These calculated values have been blurred a little, so none is exact

According to approximate HSE06, interstitial H next to interstitial O in monoclinic HfO2 in P21/c has a binding energy (positive if they attract) (H_i(+1) + O_i(+1) → H_i–O_i(+2)) of -0.1 eV.

According to approximate HSE06, the C–Si complex (C_O–Si_Hf) in monoclinic ordered Hf₀.₅Zr₀.₅O₂ in No. 7 (compositionally ordered alloy) (remark: some electrons of Si_Hf(-2) may be the host's own) has a binding energy (positive if they attract) (Fermi level at the conduction band's bottom) of -0.38 eV.

According to approximate HSE06, C on O's site next to Nb on Zr's site in monoclinic ZrO2 in P21/c (remark: the host may rearrange around C_O–Nb_Zr(+5); C_O–Nb_Zr(+5) may not be converged; the host may rearrange around C_O(+4)) has a binding energy (positive if they attract) (C_O(+4) + Nb_Zr(+1) → C_O–Nb_Zr(+5)) of 0.32 eV.

At the approximate HSE06 level, a Ga substitutional on Si complexed with a vanadium substitutional on Si in 4H-carborundum shows a transition level above valence band (0/-1) of 1 eV.